Estimates, from a fitted model

# room-temperature ML-estimated hardness for the sodium nickel germanide NaNi3Ge
value = '3.91 GPa'
# room-temperature ML-estimated hardness for Ba3NbIn3Si2O14
value = '6.3 GPa'